Neural-network predictions for possibly hypothetical materials

Formula	Space group	System	Functional	Result
TlAsTeO6	P312	at 300 K	ML-r2SCAN	lattice thermal conductivity without isotope scattering 4 W/(m·K)
MoAs2WSe5O2	P21	temperature: 300	ML-r2SCAN+rVV10	isotopically pure average lattice thermal conductivity at 300 K (r2SCAN, BTE) 5 W/(m·K)